Neural-network predictions.

According to ML-r2SCAN, a crystalline HfYN₂ gate electrode on HfO₂, interfacial oxygen 4.5 nm⁻² (remark: a learned potential made the glass; this method failed a lab check) has a metal gate effective work function of 3.82 eV.

According to ML-r²SCAN+rVV10 with HSE06 band edges, the hydrogen interstitial (Hᵢ) in orthorhombic S3 Sn1 Zr1 (No. 62) (optimal growth conditions for forming the defect) (remark: further charges may be stable) has a defect formation enthalpy with the Fermi energy at midgap of 1.05 eV.

At the ML-r²SCAN+U and HSE06 level, orthorhombic Lu2 O5 V1 (No. 63) shows a static relative permittivity of 14.8.

According to ML-r2SCAN, monoclinic Ga1 Gd7 Mo12 O48 (No. 8) has an effective mass of electrons of 4.2 m_e.

According to ML-r²SCAN+D3, amorphous gallium-antimony-selenium (10 at.% Ga, 29 at.% Sb and 61 at.% Se) (remark: a learned potential made the glass) has an energy of formation of -0.29 eV per atom.

At the ML-r2SCAN level, orthorhombic Ac3 Ba2 Si7 (No. 38) shows an E_form of -0.58 eV per atom.

At the ML-r²SCAN+rVV10 level, tetragonal Cd4 In2 Te8 Zn1 (No. 119) shows a bulk modulus B_0 of 36.5 GPa.

At the ML-r²SCAN with HSE06 band edges level, a PtZn/ZnO(0001) Schottky junction (remark: this method failed a lab check) shows a barrier height Φ_Bn of 0.23 eV.

According to ML-r2SCAN, cubic N2 Pt1 Tc7 (No. 225) has a G-modulus of 157 GPa.

At the ML-r²SCAN+rVV10 level, bilayer Zr5P2Te4 (remark: this method failed a lab check) shows a work of separation of 0.381 J/m^2.

At the ML-r2SCAN level, a dilute Nb solute in tetragonal aluminum (No. 141) shows a dissolution energy from the elemental solute of -1.10 eV.

At the ML-r²SCAN+rVV10 with HSE06 band edges level, a vacancy on the antimony sublattice (V_Sb) in rhombohedral Ag1 Cs5 Sb2 (No. 166) (remark: further charges may be stable) shows an ε(+1/0) − E_v of 1.34 eV.

According to ML-r2SCAN, Pt3Mo on amorphous ZrO2 with 2 O/nm² between them (remark: a learned potential made the glass) has a W_sep (unrelaxed) of 2.69 J/m^2.

According to ML-r2SCAN, monoclinic As1 Nb1 S5 (No. 15) has an average lattice thermal conductivity κ_L at 300 K without isotope scattering (Boltzmann transport equation, r2SCAN) of 1.79 W/(m·K).

According to ML-r2SCAN, hexagonal I2 Li1 O9 Rb3 (No. 194) has an effective mass of electrons of 0.65 m_e.

According to ML-r2SCAN, Na5Tm4Si4O16F (I-4) (at 300 K) has an isotopically pure lattice thermal conductivity of 1.94 W/(m·K).

According to ML-r2SCAN, orthorhombic As1 Fr1 O4 Zn1 (No. 33) has an effective mass (holes) of 8.0 m_e.

At the ML-r²SCAN+rVV10 level, bilayer CuCl₂ (space group 166) (remark: this method failed a lab check) shows a work of separation of 0.211 J/m^2.

According to ML-HSE06, the hydrogen interstitial (Hᵢ) in cubic In1 Ir1 Mg1 Zr1 (No. 216) (remark: further charges may be stable) has an ε(+1/0) − E_v of 1.09 eV.

According to ML-r2SCAN, orthorhombic Mn5 Ti1 (No. 65) has a bare plasma frequency ω_pl of 3.27 eV.

According to ML-r2SCAN, orthorhombic In3 La2 Rh4 (111) (No. 64) has a surface energy σ of 1.21 J/m^2.

At the ML-r²SCAN+rVV10 level, orthorhombic Cl5 O1 Te7 W1 (010) (No. 54) shows an ionization potential (IP) of 5.82 eV.

At the ML-HSE06 level, S on As's site in ZnInAl4As5Te (Pc) (remark: further charges may be stable) shows an ε(0/-1) − E_v of 1.92 eV.

According to ML-HSE06+SOC, the InAlP (In fraction 0.8125)–InAs heterointerface, strained to In₀.₂₅Ga₀.₇₅As (110) (remark: this method failed a lab check) has a ΔE_c (InAs relative to In₀.₈₁₂₅Al₀.₁₈₇₅P) of -0.66 eV.

At the ML model of the study of a defect (r²SCAN, against HSE06's band edges, with one trapped carrier's self-interaction removed) level, interstitial H in Cd4SeS3 (Pmn21) (remark: further charges may be stable) shows an energy of formation of the defect with the Fermi energy at the gap centre, in the growth limit that favours it of 1.20 eV.

According to ML-r²SCAN with HSE06's shift, a-Zr₂₆.₅La₇.₃Mg₁O₆₅.₁ (remark: a learned potential made the glass; this method failed a lab check) has a predicted band gap energy by the Tauc method of 5.19 eV.

According to ML-r2SCAN, a dilute Sb solute in bcc tantalum has a dissolution energy from the elemental solute of -0.46 eV.

According to ML-r²SCANh, Ba6W2ON6 (R-3) (remark: without LO-TO splitting) has a maximum zone-center phonon frequency (no LO-TO splitting) of 903 cm^-1.

At the ML-r²SCAN+U level, a neutral vacancy on the oxygen sublattice (V_O) in trigonal hafnium oxide (No. 154) (O-rich) shows a formation energy of 6.40 eV.

At the ML-r2SCAN level, orthorhombic Ag3 P4 Ru2 (No. 43) shows an E_form of -0.23 eV per atom.

According to ML-r2SCAN, Li16Rh5Al11 (I-43m) has a bulk modulus B_0 of 67 GPa.

At the ML-r²SCAN+rVV10 level, a-In₁₉.₉Zn₁₇.₇Ga₃.₅Mg₃.₁O₅₅.₈ (remark: a learned potential made the glass) shows a formation energy E_f of -1.77 eV per atom.